Machine-learning estimates, not calculations

When the Ge–vacancy pair (Ge_Si–V_Si) in Si is calculated with surrogate HSE (remark: shallow levels aren't counted), the (+/0) defect level above the top of the valence band is 0.21 eV. When the F-O pair (F_C–O_C) in 4H-SiC is calculated with ML-estimated HSE (remark: shallow levels aren't counted), the (2+/+) defect level above the top of the valence band is 1.56 eV. When a defect pair of Lu on the Be site and vanadium in an interstitial position in wurtzite BeO is calculated with surrogate HSE (remark: shallow levels aren't counted), the (−/2−) defect level above the top of the valence band is 8.25 eV. We ran estimated HSE on interstitial Cu next to interstitial Fe in monoclinic ZrO2 (P21/c) (remark: shallow levels aren't counted) and found that its (+/−) defect level above the top of the valence band is 4.57 eV. We ran ML-HSE on the C-Cl pair (C_i–Cl_i) in Al1 N1 (remark: shallow levels aren't counted) and found that its (3+/2+) defect level above the top of the valence band is 0.99 eV. We ran estimated HSE on Fe on In's site next to Hf on Ga's site in InGaZnO4 (P2/m) (an ordered alloy) (remark: shallow levels aren't counted) and found that its (+/0) defect level above the top of the valence band is 2.19 eV. We ran ML-HSE on the La-F pair (La_Hf–F_i) in monoclinic HfO2 (remark: shallow levels aren't counted) and found that its (0/2−) defect level above the top of the valence band is 1.69 eV. We ran surrogate HSE on the Ca-N pair (Ca_Ga–N_i) in Ga1 N1 (remark: shallow levels aren't counted) and found that its (+/0) defect level above the top of the valence band is 0.96 eV. When the Ag-La pair (Ag_Zr–La_Hf) in monoclinic Hf1 O4 Zr1 (Pc) (ordered alloy) is calculated with ML-HSE (remark: shallow levels aren't counted), the (0/−) defect level above the top of the valence band is 0.95 eV. When the P-Sb pair (P_O–Sb_Si) in quartz (SiO2) (P3_221) is calculated with estimated HSE (remark: shallow levels aren't counted), the (+/0) defect level above the top of the valence band is 2.48 eV. When a complex of a Zn-for-B substitution and a Si-for-N substitution in hexagonal boron nitride is calculated with ML-estimated HSE (remark: shallow levels aren't counted), the (−/2−) defect level above the top of the valence band is 4.34 eV.